Estimates for ideal, clean interfaces

When tetragonal BaSe3(001) on top of hexagonal AlN(11-20) is calculated with ML-r²SCAN+rVV10, the ideal work of separation (W_sep) is 0.71 J m-2.
When hexagonal WC(10-10) on top of tetragonal BaNb4O6(100) is calculated with ML-r²SCAN+rVV10, the ideal work of separation (W_sep) is 4.87 J m-2.
When Cmcm TiSi2(010) on P63/mmc InSe(0001) is calculated with ML-r²SCAN+rVV10 (remark: this method failed a lab check: work of separation), the ideal work of separation (W_sep) is 1.05 J m-2.
We ran ML-r²SCAN+rVV10 on tetragonal Ta2Se(001) on top of SiO2(100) (P41212) (remark: this method failed a lab check: work of separation) and found that its ideal work of separation (W_sep) is 0.9 J m-2.
When P2/c InNbO4(010) on P4/nmm LaCuOSe(101) is calculated with ML-r²SCAN+rVV10, the ideal work of separation (W_sep) is 0.76 J m-2.
When tetragonal TiAlN2(001) [rock salt (100)] on top of cubic YPt3(100) is calculated with ML-r²SCAN+rVV10, the ideal work of separation (W_sep) is 3.94 J m-2.
We ran ML-r²SCAN+rVV10 on orthorhombic BiTi8O7(010) on top of hexagonal Ta2GaC(0001) and found that its ideal work of separation (W_sep) is 3.53 J m-2.
When cubic Pb(110) on top of orthorhombic LaBO3(101) is calculated with ML-r²SCAN+rVV10 (remark: this method failed a lab check: work of separation), the ideal work of separation (W_sep) is 0.47 J m-2.
When Fd-3m PrMg2(111) on R-3m Y2C(0001) is calculated with ML-r²SCAN+rVV10, the ideal work of separation (W_sep) is 1.75 J m-2.
We ran ML-r²SCAN+rVV10 on cubic ScSb(100) on top of tetragonal ZnGa2Te4(100) (remark: this method failed a lab check: work of separation) and found that its ideal work of separation (W_sep) is 0.4 J m-2.
When cubic ZnTe(110) on top of tetragonal AlInAs2(100) [zincblende (110)] is calculated with ML-r²SCAN+rVV10, the ideal work of separation (W_sep) is 1.37 J m-2.
When cubic ErMg(100) on top of cubic InAs(100) is calculated with ML-r²SCAN+rVV10 (remark: this method failed a lab check: work of separation), the ideal work of separation (W_sep) is 2.81 J m-2.
We ran ML-r²SCAN+rVV10 on P3121 IrGe4(0001) on P-6m2 WC(10-11) and found that its ideal work of separation (W_sep) is 3.44 J m-2.
When hexagonal TaSi2(0001) on top of hexagonal Mo2GaC(0001) is calculated with ML-r²SCAN+rVV10, the ideal work of separation (W_sep) is 5.29 J m-2.
We ran ML-r²SCAN+rVV10 on cubic ZrMo2(111) on top of cubic PtIn2(111) and found that its ideal work of separation (W_sep) is 3.11 J m-2.
We ran ML-r²SCAN+rVV10 on tetragonal PaAs2(001) on top of cubic TbTe(100) and found that its ideal work of separation (W_sep) is 0.92 J m-2.
When Pd(111) on top of YTaO4(010) (M′-fergusonite type) is calculated with ML-r²SCAN+rVV10 (remark: this method failed a lab check: a work of adhesion's change between two substrates), the separation work is 0.82 J m-2.
When tetragonal NbAs(103) on top of tetragonal Hf2Si(101) is calculated with ML-r²SCAN+rVV10, the ideal work of separation (W_sep) is 2.59 J m-2.
We ran ML-r²SCAN+rVV10 on cubic YPt3(100) on top of tetragonal V3B2(110) and found that its ideal work of separation (W_sep) is 5.56 J m-2.
When tetragonal Ba2Nb5O9(001) on top of cubic SmRh(111) is calculated with ML-r²SCAN+rVV10, the ideal work of separation (W_sep) is 2.45 J m-2.
We ran ML-r²SCAN+rVV10 on cubic Li(110) on top of orthorhombic Ga(100) and found that its ideal work of separation (W_sep) is 1.85 J m-2.
We ran ML-r²SCAN+rVV10 on cubic Nb3Ge(111) on top of monoclinic Pt6Si5(001) and found that its ideal work of separation (W_sep) is 4.42 J m-2.
When cubic LaNi2(111) on top of trigonal MgBe2N2(0001) is calculated with ML-r²SCAN+rVV10 (remark: this method failed a lab check: work of separation), the ideal work of separation (W_sep) is 1.37 J m-2.
We ran ML-r²SCAN+rVV10 on hexagonal HfB2(0001) on top of monoclinic MoO2(010) and found that its ideal work of separation (W_sep) is 4.07 J m-2.
When cubic YNi2(111) on top of cubic Pt(111) is calculated with ML-r²SCAN+rVV10, the ideal work of separation (W_sep) is 4.41 J m-2.
We ran ML-r²SCAN+rVV10 on Fe(110) on top of N-ended TaN(0001) (tungsten carbide structure) (remark: this method has passed no lab check, and failed one on pairs that react) and found that its separation work is 4.27 J m-2.
We ran ML-r²SCAN+rVV10 on P6/mmm YB2(11-20) on C2/m AlNbO4(20-1) (remark: this method failed a lab check: work of separation) and found that its ideal work of separation (W_sep) is 2 J m-2.
When cubic Ta3Al2C(110) on top of cubic Ge(110) is calculated with ML-r²SCAN+rVV10 (remark: this method failed a lab check: work of separation), the ideal work of separation (W_sep) is 3.08 J m-2.
We ran ML-r²SCAN+rVV10 on tetragonal MoO2(001) on top of orthorhombic NiB(110) and found that its ideal work of separation (W_sep) is 1.92 J m-2.
We ran ML-r²SCAN+rVV10 on cubic Pb(100) on top of monoclinic ScNbO4(110) (remark: this method failed a lab check: work of separation) and found that its ideal work of separation (W_sep) is 0.37 J m-2.
We ran ML-r²SCAN+rVV10 on cubic ThRh3(100) on top of tetragonal Si3Ge(110) [diamond structure (100)] (remark: this method failed a lab check: work of separation) and found that its ideal work of separation (W_sep) is 4.87 J m-2.
When cubic ScF3(110) on top of cubic Cs2PtCl6(110) is calculated with ML-r²SCAN+rVV10, the ideal work of separation (W_sep) is 0.26 J m-2.